* P63/mmc Ti3SiC2(0001) on R-3m CdCN2(11-20): ML-r2SCAN+rVV10 with HSE06 band edges (remark: this method failed a lab check) n-type Schottky barrier 1.20 eV
* Fm-3m Al(110) on I-42m Cu2CdGeTe4(001): ML-r2SCAN+rVV10 with HSE06 band edges (remark: this method failed a lab check) n-type Schottky barrier 0.10 eV
* FeRh(110) (Pm-3m) deposited on ErAuSn(100) (F-43m): ML-r2SCAN+rVV10 with HSE06 band edges (remark: this method failed a lab check; 4f levels left out) n-type Schottky barrier 0.16 eV
* Ti3Al(0001) (P63/mmc) deposited on Cr2O3(0001) (R-3c): ML-r2SCAN+rVV10 with HSE06 band edges (remark: this method failed a lab check) n-type Schottky barrier 1.19 eV